Machine-learning estimates, not calculations

With ML-estimated r2SCAN+rVV10, we obtain for P6222 NbGe2(10-11) on P4/mmm TiAl(101) an ideal work of separation of 3.08 J m-2.

With ML-estimated r2SCAN+rVV10, we obtain for Ibam SiSe2(110) covered by Fd-3m MgAl2O4(100) an ideal work of separation of 0.39 J m-2.

With ML-estimated r2SCAN+rVV10, we obtain for P6_3/mmc AuSn(0001) covered by R-3m LiPb(11-20) an ideal work of separation of 1.65 J m-2.

With ML-estimated r2SCAN+rVV10, we obtain for Fm-3m ErSb(100) covered by P6_3/mmc Ta2AlC(0001) an ideal work of separation of 2.64 J m-2.

Calculations on Im-3m Nb(111) covered by Fm-3m Pt(110) with ML-estimated r2SCAN+rVV10 yield an ideal work of separation of 6.42 J m-2.

With ML-estimated r2SCAN+rVV10, we obtain for C2/m TaAs2(20-1) covered by P6_3/mmc Tc(0001) an ideal work of separation of 3.26 J m-2.

With ML-estimated r2SCAN+rVV10, we obtain for Fm-3m PbSe(110) covered by Cmcm VB(010) (remark: this method failed a lab check: work of separation) an ideal work of separation of 2.09 J m-2.

Calculations on Fm-3m SrO(100) covered by P6_3/mmc Ti2GaC(0001) with ML-estimated r2SCAN+rVV10 (remark: this method failed a lab check: work of separation) yield an ideal work of separation of 0.89 J m-2.

With ML-estimated r2SCAN+rVV10, we obtain for Pna21 MgSiN2(010) on Pnma Ca2Ge(001) an ideal work of separation of 1.11 J m-2.

Calculations on P-6m2 LiPd(10-10) on Pm-3m TbMg(110) with ML-estimated r2SCAN+rVV10 yield an ideal work of separation of 2.92 J m-2.

With ML-estimated r2SCAN+rVV10, we obtain for P2_1/m PbTi3O7(001) covered by Cmcm ScGe(001) (remark: this method failed a lab check: work of separation) an ideal work of separation of 1.44 J m-2.

With ML-estimated r2SCAN+rVV10, we obtain for Fm-3m NaBr(100) covered by I-42d CuInSe2(110) an ideal work of separation of 0.21 J m-2.